Properties predicted by machine learning for real and hypothetical materials (not simulated directly)

ML-r2SCAN predicts that tetragonal Pt8Ga2Sb (001) [P4/mmm, no. 123] has a γ_surf of 1.24 J/m^2.

ML-r2SCAN gives tetragonal La3Hf3AsIr2 (110) [P4/mmm, no. 123] an E_vac − EF of 2.96 eV.